Estimates, from a fitted model

ML-estimated band gap energy [eV]
Ag7.3Na0.7SnSe6: 0.99
Cs2Pb(AsSe3)2: 1.45
Mg2BP2Br: 2.58
Zn0.99Cd0.01Te: 2.26
Cr2MoSeO7: 2.25
Na3Ta2AsS11: 2.17
Ta2W2O11: 3.45
Na3La0.99Ce0.01P2O8: 7.36